ML-r2SCAN+rVV10 predicts that orthorhombic BaSrMnS3 in Cmcm has a mean lattice thermal conductivity with one isotope of each element at 300 K by the Boltzmann equation in r2SCAN of 2.1 W/(m K). ML-r2SCAN gives tetragonal Mg5In3 in I4/mcm a plasma frequency of 5.6 eV. ML-HSE06 predicts that Sr on Al's site in SrMgAl2Ga2O8 in Cc (remark: further charges may be stable) has a transition level above valence band (0/-1) of 1.4 eV. ML-r2SCAN+rVV10 predicts that Ni(111) in contact with rhombohedral MoB2-structured MoB2(10−14) (remark: this method failed a lab check) has a work of separation of 4.0 J/m². ML-r2SCAN with HSE06 band edges predicts that an aluminum substitutional on zinc in orthorhombic Sr2ZnO3 in Pnma (remark: further charges may be stable) has a transition level above valence band (+1/0) of 4.3 eV. ML-r2SCAN gives orthorhombic Ca4PdCu3 in Pmm2 a shear modulus of 21 GPa. ML-r2SCAN+rVV10 predicts that melt-quenched amorphous Al0.79Si0.13Hf0.08O1.089N0.344 (remark: a learned potential made the glass) has a Young's modulus of 170 GPa. ML-r2SCAN+U predicts that Sr2CuTeO6 in I4/m has a formation energy of -2.1 eV/atom. ML-r2SCAN+rVV10 gives melt-quenched amorphous (Ta2O5)0.603(SiO2)0.276(P2O5)0.121 (remark: a learned potential made the glass) a Young's modulus of 79 GPa. ML-r2SCAN with hybrid band edges predicts that amorphous Nb0.6Ga0.4S2.1 on Ge (remark: a learned potential made the glass; this method failed a lab check) has an electron barrier of 1.3 eV. an ML model of a dielectric-dependent hybrid+SOC gives the interface of CaSnO3 with Ba0.5Ca0.5Sn0.75Ti0.25O3 on SrTiO3(001) (remark: this method failed a lab check) an electron barrier from the first layer into the second of 0.3 eV. ML-r2SCAN predicts that tetragonal MgZr2Rh5Si2 in P4/mbm has a formation energy of -0.9 eV/atom.